NaHoGeS4 (space group P212121) by ML-r²SCAN and r²SCAN+rVV10 → highest LO frequency of the IR-active modes 442 1/cm
CaSrF4 (space group R-3m) by ML-DFT (r2SCAN) → second-order elastic constant C44 37.6 GPa
MgMnSnSe4 (space group Imma) by ML-r²SCAN+U shifted to the HSE06 gap → theoretical maximum power conversion efficiency of a 0.5 μm thick solar cell from direct absorption 11.0 %
Ti3Au2Al3 (space group Pmmm) by ML-DFT (r2SCAN) → fraction of incident sunlight absorbed by an opaque specimen 44.3 %
MnNi4Rh (space group C2/m) by ML-DFT (r2SCAN) → ρ × λ (best axis) 9.0 ×10⁻¹⁶ Ω m²
Os(0001) on S-ended Ti2SC(0001) (211 MAX structure) by ML-r²SCAN+rVV10 (remark: this method failed a lab check) → W_adh (upper limit 2 × metal surface energy) 2.38 J/m^2
SmZn27Cu6Sn (space group Pmma) by ML-DFT (r2SCAN) → Q_LSP (−ε′/ε″) at 633 nm 0.60
CuInP2Se6 (space group P-31c) by ML-r²SCAN+rVV10 shifted to the HSE06 gap → direct-transition absorption coefficient α(589 nm) 5.6 per μm
Ba2Mn4Al3In9As16 (space group C222), evaluated at temperature T = 300 K by ML-DFT (r2SCAN) → phonon frequency below which 90% of the heat is carried 85 1/cm
Y2S3(10-1) surface (space group C2/m) by ML-DFT (r2SCAN) → isotropic surface stress f (tensile positive) 0.95 N/m
In0.25Al0.625Ga0.125As0.25P0.75/AlAs interface, coherently strained to (001)-oriented InP by ML-HSE06 with spin–orbit coupling → predicted band gap E_g of In0.25Al0.625Ga0.125As0.25P0.75 1.60 eV
Na2TeBr6 (space group R-3) by ML-r²SCAN shifted to the HSE06 gap with spin–orbit coupling → energy at which direct absorption first reaches 1 per micrometre 2.92 eV
In8FeRh3 (space group Pbam) by ML-DFT (r2SCAN) → spin polarization at the Fermi level -4 %
ScMg2Ag (space group Fm-3m) by ML-DFT (r2SCAN) → imaginary part of the dielectric constant due to interband transitions at 0.5 eV 51
Tl7Sc9O24 (space group P-1) by ML-r²SCAN shifted to the HSE06 gap → n_∞ 2.24
CaZrCl6 (space group P-31m) by ML-PBE0 → predicted E_g^dir 5.66 eV